Provenance: each value below was estimated by a machine-learned model emulating the named method, and none was calculated or measured. Some random noise has been added.

Method: surrogate r2SCAN; property: relaxed interfacial work of separation; structure: the Cu3Au(111)/VB(101) (CrB structure) interface with O impurities at 8.9e14 cm⁻² (remark: not checked against measurements); value: about 0.3 J/m2.
Result for germanium containing an extra Zr atom between lattice sites attached to the vacancy-dopant cluster Se4V (remark: all defects neutral), surrogate HSE06 level, interstitial trapping energy: 2.0 eV.
For TiN(001)/HfO2(100) (polar orthorhombic hafnia structure) with F at 0.35 monolayer coverage between film and substrate (remark: not checked against measurements), we find the surrogate r2SCAN work of adhesion (energy per area to part the interface into relaxed surfaces, leaving the impurity where the energy is lower) to be about 0.7 J/m2.
For amorphous TiZrO4 on Ge(001) with the Ta_i defect at the interface (remark: an idealized interface; a learned potential made the glass), we find the surrogate r2SCAN segregation energy (best interface site versus semiconductor bulk, negative values favour pile-up) to be -6.1 eV.
This section concerns an overlayer of Pt(111) on MgAl2O4(001) (spinel structure) with 13.1 atoms of H per square nanometre at the buried interface (remark: not checked against measurements), whose relaxed separation work (lower of the values for leaving the impurity on the film or on the substrate) in surrogate r2SCAN is about 0.1 J/m2.
The entry for the Cr interstitial at the SiGe(001) face beneath a layer of Cr3Ge (remark: an idealized interface) records the surrogate r2SCAN segregation energy per dopant atom as -2.81 eV.
In the case of an interstitial Ru atom bound to a vacant site bordered by two P in substitutional positions in Ge (Fd-3m) (remark: all defects neutral), the interstitial-to-cluster binding energy from surrogate HSE06 is about 3.89 eV.
What does surrogate r2SCAN give for the interfacial segregation energy (energy at the preferred interface site, taking the semiconductor interior as zero) of an interface between HfSi2 and Ge(110) containing interstitial Co (remark: an idealized interface)? -3.67 eV.
